ML estimates for real and hypothetical materials (not simulated directly).

ML-r2SCAN+rVV10 shifted to the HSE06 gap run on CsZnInI4 (space group P21/m) finished: predicted offset of the absorption onset above the band gap = 0.151 eV
ML-r2SCAN run on Zr2AsN (space group #166) finished: imaginary dielectric function ε_2 (interband only) at 1 eV = 35.3
ML-r2SCAN+U run on ordered Zn0.2Cd0.8O(011) (space group #71) finished: predicted E_g,surf = 0.21 eV
ML-r2SCAN+rVV10 run on TaPd6In (space group #123) finished: magnetic moment = 0.000 Bohr magnetons per atom
ML-r2SCAN+U run on FePtInO5 (space group #9), for T = 300 K finished: median phonon group velocity (heat-carrying modes) = 2.87 km/s
ML-r2SCAN with HSE06 band edges run on BaMgTe2O7 (space group #40), N on the O site (N_O), growth conditions most conducive to defect formation (remark: further charges may be stable) finished: defect formation energy at the valence band maximum (q = +1) = 2.25 eV
ML-r2SCAN run on Al3Au12Ge (space group #123) finished: imaginary dielectric function ε_2 (interband only) at 0.5 eV = 101
ML-r2SCAN run on InFe5P2 (space group #71) finished: elastic modulus (E) = 154 GPa